Learned estimates of DFT results (not calculations).

| Compound | Theory | Remark | Valence offset (film less substrate) [eV] |
|---|---|---|---|
| trigonal SrMg$_2$Sb$_2$(0001)/TiSi2-type RuAl$_2$(111) heterojunction | ML-r2SCAN+rVV10 with HSE06 band edges | - | -1.0 |
| C2/m MgV2O6(10-1) on I-42m Cu2CdSiTe4(001) | ML-r2SCAN+rVV10 with HSE06 band edges | - | -3.4 |
| orthorhombic perovskite NaMgF$_3$(001)/orthorhombic GeS(100) heterojunction | ML-r2SCAN+rVV10 with HSE06 band edges | - | -5.3 |
| tetragonal RbN$_3$(100)/tetragonal InGaSb$_2$(001) [zincblende (100)] heterojunction | ML-r2SCAN+rVV10 with HSE06 band edges | - | -3.2 |
| P42/nmc HgI2(001) on Fd-3m Ge(100), fit 3 | ML-r2SCAN+rVV10 with HSE06 band edges | - | -1.5 |
| tetragonal SrMoO$_4$(101)/cubic Mg$_2$Sn(111) heterojunction | ML-r2SCAN+rVV10 with HSE06 band edges | - | -5.3 |
| rhombohedral KLaO$_2$(0001)/cubic BAs(111)A heterojunction, coincidence cell 2 | ML-r2SCAN+rVV10 with HSE06 band edges | - | -0.1 |
| orthorhombic TlI(001)/zircon-type HfSiO$_4$(110) heterojunction | ML-r2SCAN+rVV10 with HSE06 band edges | - | 3.3 |
| hexagonal SrAgP(0001)/cubic BaO(100) heterojunction | ML-r2SCAN+rVV10 with HSE06 band edges | - | 3.0 |
| β-BaO$_2$H$_2$(10$\bar{1}$)/rhombohedral KErS$_2$(10$\bar{1}$4) heterojunction | ML-r2SCAN+rVV10 with HSE06 band edges | 4f levels left out | -2.1 |
| 1:2 ordered perovskite Ba$_3$MgNb$_2$O$_9$(11$\bar{2}$0)/rhombohedral Fe$_2$O$_3$(01$\bar{1}$2) heterojunction, coincidence cell 2 | ML-r2SCAN+rVV10 with HSE06 band edges | - | -1.0 |
| rhombohedral RbDyS$_2$(0001)/4H SiC(10$\bar{1}$0) heterojunction | ML-r2SCAN+rVV10 with HSE06 band edges | 4f levels left out | 1.8 |
| tetragonal MnF$_2$(100)/cubic BaSnO$_3$(100) heterojunction, coincidence cell 3 | ML-r2SCAN+rVV10 with HSE06 band edges | - | 0.9 |
| cubic Y$_2$O$_3$(110)/cubic ZnSe(110) heterojunction | ML-r2SCAN+rVV10 with HSE06 band edges | - | -2.1 |
| cubic InSb(110)/orthorhombic Si$_2$CN$_4$(100) heterojunction | ML-r2SCAN+rVV10 with HSE06 band edges | - | 2.0 |
| cubic ZrO$_2$(111)/orthorhombic ZrGeTe$_4$(010) heterojunction | ML-r2SCAN+rVV10 with HSE06 band edges | - | -3.0 |
| cubic InP(110)/tetragonal ThOTe(001) heterojunction | ML-r2SCAN+rVV10 with HSE06 band edges | - | 0.0 |
| rhombohedral NaLuS$_2$(10$\bar{1}$4)/cubic ZrO$_2$(110) heterojunction | ML-r2SCAN+rVV10 with HSE06 band edges | - | 1.8 |
| rock-salt LiI(100)/trigonal SrZn$_2$P$_2$(0001) heterojunction | ML-r2SCAN+rVV10 with HSE06 band edges | - | -1.7 |
| rock-salt KF(100)/trigonal SrMg$_2$Sb$_2$(0001) heterojunction | ML-r2SCAN+rVV10 with HSE06 band edges | - | -6.4 |
| tetragonal Si$_3$Ge(112) [diamond structure (110)]/monoclinic HfS$_3$(001) heterojunction | ML-r2SCAN+rVV10 with HSE06 band edges | - | 1.1 |
| Fm-3m Mg2Ge(110) on P41212 SiO2(100) | ML-r2SCAN+rVV10 with HSE06 band edges | - | 4.9 |
| cubic KCl(100)/rhombohedral InSe(0001) heterojunction | ML-r2SCAN+rVV10 with HSE06 band edges | - | -1.6 |
| Immm Na2PtO2(001) on I-4 Cu2MgSnS4(001) | ML-r2SCAN+rVV10 with HSE06 band edges | - | 0.1 |
| tetragonal AgTcO$_4$(001)/rhombohedral Ga$_2$O$_3$(01$\bar{1}$2) heterojunction | ML-r2SCAN+rVV10 with HSE06 band edges | - | 0.2 |
| trigonal MgBr$_2$(0001)/rhombohedral RbTmS$_2$(10$\bar{1}$4) heterojunction, coincidence cell 2 | ML-r2SCAN+rVV10 with HSE06 band edges | 4f levels left out | -2.9 |
| F-43m InP(111)B on Fd-3m Ge(111) | ML-r2SCAN+rVV10 with HSE06 band edges | - | -0.9 |
| orthorhombic Sr$_2$Sn(101)/rhombohedral BaGeF$_6$(11$\bar{2}$0) heterojunction | ML-r2SCAN+rVV10 with HSE06 band edges | - | 7.0 |
| Fm-3m BaF2(111) on P-4m2 Ga2AsP(100) [zincblende (110)] | ML-r2SCAN+rVV10 with HSE06 band edges | - | -5.6 |
| cubic BeS(110)/cubic La$_2$Hf$_2$O$_7$(110) heterojunction | ML-r2SCAN+rVV10 with HSE06 band edges | - | 1.3 |
| trigonal TiS$_2$(0001)/tetragonal LaOF(101) heterojunction, coincidence cell 2 | ML-r2SCAN+rVV10 with HSE06 band edges | - | 0.9 |
| orthorhombic LaYO$_3$(100)/orthorhombic Ca$_2$Ga$_2$O$_5$(110) heterojunction | ML-r2SCAN+rVV10 with HSE06 band edges | - | -0.4 |